Estimates, from a fitted model

For each compound: ML-estimated forbidden gap [eV]; ML-estimated θ_D [K]; ML-estimated melting temperature [K]; ML-estimated volume per atom V₀ [Å³/atom]; ML-estimated enthalpy of formation [eV/atom]
Hg$_3$CsAsSe$_6$ = 1.7 126 813 29.8 -0.39
Se$_{0.27}$S$_{0.73}$ = 2.3 166 388 25.7 0.00
Mg$_{0.975}$Zn$_{0.025}$S = 5.3 533 1954 17.57 -1.7
C$_{0.75}$N$_{0.25}$ = 2.8 520 1065 11.20 0.19
Gd3B(SeO)3 = 2.0 257 1665 18.96 -2.7
Cd$_3$InBr$_9$ = 3.7 136 720 30.4 -1.1
Ge0.2SeSn0.8 [Pnma] = 0.9 190 921 26.1 -0.42
Te$_{0.99}$Se$_{0.01}$ = 0.35 152 695 34.0 -0.02
C$_3$Ca$_9$N$_7$ = 2.1 407 1496 16.95 -0.9
Ag$_4$V$_2$S$_7$ = 1.1 178 909 22.0 -0.47
MnZnGe2N3.8S0.2 = 2.8 519 1656 12.46 -0.41
Ga$_{0.9}$Hg$_{0.1}$Sb$_{0.96}$Te$_{0.04}$ = 0.58 243 869 28.8 -0.19
Ag$_2$BaTiTe$_4$ = 0.78 145 1117 30.9 -0.8
In3AgSe5 = 1.2 178 1204 27.8 -0.55
NaTa$_3$Ti$_2$O$_{12}$ [P$\bar{3}$m1] = 3.4 445 1757 12.43 -3.1
MnIn$_2$SnBi$_6$Se$_{14}$ = 0.73 171 992 27.0 -0.44
Ga0.96In0.04AgCl4 = 4.2 144 486 27.1 -1.2
Zn$_{0.91}$In$_{0.09}$S = 3.3 329 1683 20.3 -1.0
Pr2VNiO6 = 0.61 424 1979 11.81 -3.0
CsTiCu2Se2S4 = 1.2 229 992 23.4 -0.9
Tl$_{0.85}$In$_{0.8}$Sn$_{0.15}$Se$_2$ = 1.7 148 910 28.6 -0.54
Nd0.96Pr0.04CuCa0.03O2 [R-3m] = 3.3 297 1927 16.90 -2.5
KF$_{0.5}$Cl$_{0.5}$ = 8.7 273 1023 24.7 -2.6
NaMn$_{0.1}$La$_{1.9}$NbO$_6$ = 2.7 392 1991 13.63 -3.2